La(001) on Cu2O(111) (cuprite structure) by ML-r2SCAN+rVV10 (remark: this method failed a lab check) => ideal work of separation 3.3 J m-2
Pt (111) on a Si-ended RuSi (111) substrate by ML-r2SCAN+rVV10 (remark: this method failed a lab check) => ideal work of separation 3.8 J m-2
Al(001) on Nb2C(01−11) (anti-CdI2 structure) by ML-r2SCAN+rVV10 (remark: this method failed a lab check) => ideal work of separation 3.2 J m-2
Pb (111) on a ZnGa2O4 (001) substrate by ML-r2SCAN+rVV10 (remark: this method failed a lab check) => ideal work of separation 0.6 J m-2
Pb (001) on a Ti-ended Ti2SnC (0001) substrate by ML-r2SCAN+rVV10 (remark: this method failed a lab check) => ideal work of separation 2.7 J m-2
Cu(001) on C-ended Ti3AlC(001) (antiperovskite structure) by ML-r2SCAN+rVV10 (remark: this method failed a lab check) => ideal work of separation 3.2 J m-2
Ti (0001) on a Ti-ended Ti2AlC (0001) substrate by ML-r2SCAN+rVV10 (remark: this method failed a lab check) => ideal work of separation 4.4 J m-2
Pt (001) on a MoN (0001) substrate by ML-r2SCAN+rVV10 (remark: this method failed a lab check) => ideal work of separation 3.3 J m-2